Surrogate-model predictions

A complex of Ta occupying one Al site and the H interstitial at nearest-neighbour separation in wurtzite AlN was studied in ML-HSE06, where its stabilization energy of the pair in Ta_Al(0) + H_i(-1) → Ta_Al–H_i(-1) equals 0.84 eV. Within ML-predicted HSE06, the Zr_Si-Cu_i pair in HfSiO4 (I41/amd) is found to have a fixed-charge binding energy (q = +1) of 0.35 eV. Within surrogate HSE06, an interstitial Co atom as a nearest neighbour of a single Na interstitial in 2H-MoS2 (P63/mmc) is found to have a E_B (neutral) of 0.04 eV. Within ML-estimated HSE06, the I_O-Sc_Al complex in alpha-Al2O3 (R-3c) is found to have a binding energy (positive if they attract) (I_O(-1) + Sc_Al(0) → I_O–Sc_Al(-1)) of 1.16 eV. Within estimated HSE06, interstitial F next to interstitial F in cuprite Cu2O is found to have a binding energy (positive if they attract) (F_i(0) + F_i(0) → F_i–F_i(0)) of 1.9 eV. Within surrogate HSE06, a nearest-neighbor pair of titanium replacing an aluminum atom and a N_O substitution in rhombohedral LaAlO3 (R-3c) is found to have a binding energy (positive if they attract) (N_O(-1) + Ti_Al(0) → N_O–Ti_Al(-1)) of 0.11 eV. Within ML-estimated HSE06, Te in place of one O atom beside Sc on the Sn site in rutile SnO2 is found to have a binding energy at E_F = mid-gap of 1.13 eV. Fe on Si's site next to Lu on Zr's site in zircon, ZrSiO4 was studied in estimated HSE06, where its complex binding energy, Fe_Si(+1) + Lu_Zr(0) → Fe_Si–Lu_Zr(+1) equals 0.41 eV. An interstitial Ga atom in the first coordination shell of the Na_i defect in wurtzite GaN (P63mc) was studied in estimated HSE06, where its binding energy in the neutral charge state equals 0.32 eV. An extra Na atom between lattice sites with Zr at a site normally held by Hf as its nearest neighbour in polar orthorhombic HfO2 was studied in ML-HSE06, where its binding energy, neutral complex from neutral partners equals 0.41 eV. The first-neighbour pair formed by a single Ta atom replacing Zn and one Ta atom in place of a host Zn atom in wurtzite ZnO was studied in ML-estimated HSE06, where its reaction energy gain for Ta_Zn(+2) + Ta_Zn(+3) → Ta_Zn–Ta_Zn(+5) equals -2.23 eV. The Ba_Si-F_i pair in diamond cubic Si (Fd-3m) was studied in ML-estimated HSE06, where its defect-pair binding energy for Ba_Si(0) + F_i(-1) → Ba_Si–F_i(-1) equals 1.54 eV. Within ML-predicted HSE06, a single Te atom replacing Si and substitutional In on the Si site on neighbouring sites in 4H-SiC is found to have an energy gain upon In_Si(-1) + Te_Si(0) → In_Si–Te_Si(-1) of 0.11 eV. The In-on-Hf substitution next to the Fe-on-Zr substitution in HfZrO4 (Pc) (an ordered alloy) was studied in ML-estimated HSE06, where its binding energy (positive if they attract) (Fe_Zr(+1) + In_Hf(0) → Fe_Zr–In_Hf(+1)) equals 0.34 eV. Within ML-HSE06, Be on Ge's site next to C on Ge's site in α-Ge is found to have a binding energy for E_F pinned at mid-gap of 0.05 eV. Within ML-estimated HSE06, the C_O-Sc_Si complex in α-quartz SiO2 is found to have an energy released by the reaction C_O(0) + Sc_Si(-1) → C_O–Sc_Si(-1) of -0.37 eV. Within estimated HSE06, substitutional Mn on the Sc site directly beside the Na interstitial in bixbyite Sc2O3 is found to have a binding energy for E_F pinned at mid-gap of 0.6 eV. Within ML-predicted HSE06, a nearest-neighbor pair of substitutional Cl on the P sublattice and As replacing a P atom in zinc-blende InP (F-43m) is found to have a defect-pair binding energy for As_P(0) + Cl_P(+2) → As_P–Cl_P(+2) of 0 eV. Within ML-HSE06, the Mo_Y-H_i complex in bixbyite Y2O3 is found to have a E_B (neutral) of 2.96 eV. Within ML-estimated HSE06, the Cu_B-Lu_B pair in h-BN (P63/mmc) is found to have an energy released by the reaction Cu_B(0) + Lu_B(+1) → Cu_B–Lu_B(+1) of 1.72 eV. One Al atom in place of a host Si atom and an extra Ni atom between lattice sites side by side in orthorhombic Si2N2O was studied in estimated HSE06, where its association energy for Al_Si(-1) + Ni_i(+1) → Al_Si–Ni_i(0) equals 1.15 eV. The nearest-neighbour pair of an interstitial Na atom and Zn on the Ga sublattice in zinc-blende GaAs was studied in estimated HSE06, where its equilibrium binding energy at the conduction band's bottom equals 0.4 eV. One Fe atom in an interstitial position and the Y_Ge substitutional defect on neighbouring sites in quartz-type GeO2 was studied in estimated HSE06, where its energy released by the reaction Y_Ge(0) + Fe_i(+2) → Y_Ge–Fe_i(+2) equals 1.17 eV. An extra, interstitial Na atom beside Al substituting for W in 2H-WSe2 (P63/mmc) was studied in ML-predicted HSE06, where its Fermi-level-dependent binding energy at the conduction band's bottom equals 1.24 eV.